In place of calculations or measurements, all entries below give a machine-learned model's estimate of what the named method would yield. Some random noise has been added.

The binding energy (neutral pair relative to its separate neutral parts, positive if bound) obtained with estimated HSE06 for Al2O3 (R-3c) containing B occupying one Al site and Hf occupying one Al site as nearest neighbours is 2.09 eV.
This section concerns a complex of N at an interstitial site and the C_i defect at nearest-neighbour separation in AlAs (F-43m), whose pair stabilization energy (energy saved by combining two neutral defects into a neutral complex) in estimated HSE06 is 2.4 eV.
This section concerns an empty As lattice site with the Cd-on-Ga substitution as its nearest neighbour in In0.5Ga0.5As, with In and Ga in alternate (001) planes (the real alloy is mostly random), whose binding energy (cost of moving the two defects far apart, all species neutral) in estimated HSE06 is about 1.68 eV.
For reference, the estimated HSE06 pair binding energy for Ga substituting for Si paired with the Na-on-Ge substitution at nearest-neighbour distance in SiGe (remark: all defects neutral) is 1.27 eV.
The short answer is that the estimated r2SCAN bulk-to-interface transfer energy (dopant energy at the best interface site minus that in the semiconductor) for an interstitial Sc atom sitting between the LaCu2 film and the Si(001) surface (remark: an idealized interface) is about -2.94 eV.
Within the estimated HSE06 approximation, the neutral-state binding energy for a complex of an interstitial Co atom and one B atom in place of a host Si atom at nearest-neighbour separation in SiGe (F-43m) takes the value 1.2 eV.
Within estimated HSE06, the defect-defect binding energy for W substituting for Ti as a nearest neighbour of the Cl_O substitutional defect in anatase TiO2 (remark: all defects neutral) comes to 2.6 eV.
Result for a film of Pt(001) on thortveitite-type Y2Si2O7(110) with a sheet density of 7.6e14 C atoms per cm² at the interface (remark: not checked against measurements), estimated r2SCAN level, interfacial work of separation (both surfaces relaxed, impurity retained by the one that binds it more strongly): 0.6 J/m2.
Going by estimated r2SCAN+rVV10, the film-substrate work of separation (including relaxation, with the impurity remaining on the surface where it is more stable) for the Cu(111)/MnP-type NiGe(210) stack with Zr at a coverage of 0.37 ML between the layers (remark: this method has passed no lab check, and failed one on pairs that react) should be about 2.7 J/m².
We report the estimated HSE06 defect-defect binding energy for the nearest-neighbour configuration of the Cu_i defect and one Ti atom in place of a host Ge atom in Ge (remark: all defects neutral) as 0.92 eV.
If estimated r2SCAN is used for substitutional Te at the interface that Ge(001) forms with amorphous PrYO3 (remark: an idealized interface; a learned potential made the glass), the resulting segregation energy (final minus initial energy as the dopant leaves the semiconductor interior for the best interface site) is -3.4 eV.
